Estimates for ideal, clean interfaces

1. V2C (010) [Pbcn]/Ni (111) [Fm-3m] interface: ML-predicted r2SCAN+rVV10 work of separation 4.6 J/m²
2. Pt6Si5 (001) [P2_1/m]/MgB2 (0001) [P6/mmm] interface: ML-predicted r2SCAN+rVV10 work of separation 3.68 J/m²